| Crystal | Functional | Remark | Work of separation [J/m²] |
|---|---|---|---|
| CdTe (110) (F-43m) on a Ru (0001) (P63/mmc) substrate, coincidence cell 2 | ML-r²SCAN+rVV10 | this method failed a lab check | 1.96 |
| BaWO4 (101) (I41/a) on a GdSb (100) (Fm-3m) substrate | ML-r²SCAN+rVV10 | this method failed a lab check | 0.51 |